Rh2Co9Ru in P-3m1, (01-12) surface
functional: ML-r2SCAN
work function: 4.88 eV

SnS2 monolayer on a ZrSiTe electrode
functional: ML-r2SCAN+rVV10 with HSE06 band edges
remark: this method failed a lab check
electron barrier: 0.30 eV